Surrogate-model predictions

Within ML-predicted HSE06, magnesium substituting for hafnium paired with an oxygen interstitial in HfZrO4 (space group Pc) (an ordered alloy) (remark: shallow levels aren't counted) is found to have a +1/0 level relative to the VBM of 0.84 eV.
Fe on La's site next to In on Al's site in rhombohedral LaAlO3 (space group R-3c) was studied in ML-HSE06 (remark: shallow levels aren't counted), where its ε(+1/0) referenced to the valence band edge equals 0.63 eV.
Within ML-estimated HSE06, one Ti atom in place of a host Si atom and a single Ni interstitial side by side in 4H-SiC (remark: shallow levels aren't counted) is found to have a +2/+1 level, VBM-referenced of 0.15 eV.
The Mg_Be-Li_i pair in wurtzite BeO was studied in estimated HSE06 (remark: shallow levels aren't counted), where its transition level above valence band (+1/-1) equals 7.54 eV.
A Li interstitial beside substitutional Ga on the Zr sublattice in monoclinic ZrO2 (space group P21/c) was studied in ML-estimated HSE06 (remark: shallow levels aren't counted), where its 0/-2 level relative to the VBM equals 5.13 eV.
A complex of carbon at a nitrogen site and tantalum in place of one gallium atom in wurtzite GaN was studied in ML-estimated HSE06 (remark: shallow levels aren't counted), where its transition level above valence band (+1/0) equals 3.15 eV.
A Li interstitial beside a K interstitial in w-AlN was studied in estimated HSE06 (remark: shallow levels aren't counted), where its thermodynamic charge transition level (+2/0) from the valence band equals 4.67 eV.
A complex of Mg at a W site and a H_i interstitial in 2H-WSe2 (space group P63/mmc) was studied in estimated HSE06 (remark: shallow levels aren't counted), where its energy of the -1/-2 transition above the valence band top equals 0.77 eV.
An extra, interstitial manganese atom beside a Sc_Ti substitution in rutile (TiO2) was studied in ML-estimated HSE06 (remark: shallow levels aren't counted), where its +1/0 charge-state transition energy above the VBM equals 2.41 eV.
The Mg_B-V_B complex in cubic BN was studied in ML-predicted HSE06 (remark: shallow levels aren't counted), where its position of the -1/-2 level above the VBM equals 2.88 eV.
Within estimated HSE06, a single Cl interstitial and the Ta_Ca substitutional defect side by side in CaF2 (space group Fm-3m) (remark: shallow levels aren't counted) is found to have a +3/+2 level, VBM-referenced of 2.72 eV.
Ga substituting for O in the first coordination shell of Mg substituting for Ge in rutile GeO2 was studied in ML-predicted HSE06 (remark: shallow levels aren't counted), where its +4/+3 thermodynamic level (from VBM) equals 0.52 eV.
A nearest-neighbor pair of substitutional Te on the O sublattice and Sc at a Mg site in MgO (space group Fm-3m) was studied in ML-predicted HSE06 (remark: shallow levels aren't counted), where its location of ε(+4/+3) above the valence band edge equals 0.05 eV.
Within ML-HSE06, the nearest-neighbour configuration of the Mo_In substitutional defect and substitutional Al on the In site in zinc-blende InP (remark: shallow levels aren't counted) is found to have a ε(+2/+1) − E_V of 0.49 eV.
An empty O lattice site and a single H interstitial on neighbouring sites in α-quartz SiO2 was studied in estimated HSE06 (remark: shallow levels aren't counted), where its location of ε(0/-1) above the valence band edge equals 5.58 eV.
Within surrogate HSE06, a nearest-neighbor pair of interstitial Mn and Se on the O site in polar orthorhombic HfO2 (remark: shallow levels aren't counted) is found to have a transition level above valence band (+8/+7) of 0.22 eV.
Within ML-predicted HSE06, the Mg_Si-W_Si complex in zircon, ZrSiO4 (remark: shallow levels aren't counted) is found to have a position of the +1/0 level above the VBM of 0.93 eV.
Mn at an interstitial site next to the Na interstitial in silicon was studied in estimated HSE06 (remark: shallow levels aren't counted), where its location of ε(+1/0) above the valence band edge equals 1.06 eV.
Within ML-HSE06, interstitial vanadium adjacent to In on the Al site in sapphire (aluminium oxide) (remark: shallow levels aren't counted) is found to have a (0/1-) CTL above the VBM of 6.76 eV.
Within ML-predicted HSE06, the Al_Si-Na_i complex in beta-Si3N4 (remark: shallow levels aren't counted) is found to have a thermodynamic 0/-2 level above the valence band of 5.33 eV.
Within estimated HSE06, substitutional F on the O sublattice next to Y at a Hf site in zircon-type HfSiO4 (remark: shallow levels aren't counted) is found to have a transition level above valence band (0/-2) of 5.91 eV.
A nearest-neighbor pair of a Fe_i interstitial and an extra, interstitial Be atom in zinc-blende SiGe (space group F-43m) (an ordered alloy) was studied in ML-predicted HSE06 (remark: shallow levels aren't counted), where its energy of the +1/0 transition above the valence band top equals 0.58 eV.
A Nb atom occupying a La site next to an extra, interstitial H atom in hexagonal La2O3 was studied in ML-HSE06 (remark: shallow levels aren't counted), where its transition level above valence band (0/-1) equals 4.23 eV.
Within estimated HSE06, one P atom in place of a host Zn atom as a nearest neighbour of Nb at a site normally held by Zn in wurtzite ZnO (space group P63mc) (remark: shallow levels aren't counted) is found to have a +3/+2 ionization level above the VBM of 1.59 eV.
Within ML-estimated HSE06, interstitial Cr next to interstitial O in diamond-cubic Ge (space group Fd-3m) (remark: shallow levels aren't counted) is found to have a ε(+1/0) above the valence band maximum of 0.69 eV.
Within ML-predicted HSE06, Sc substituting for In directly beside the Li_Zn substitutional defect in InGaZnO4 (space group P2/m) (an ordered alloy) (remark: shallow levels aren't counted) is found to have a transition level for +1/0 relative to the VBM of 0.24 eV.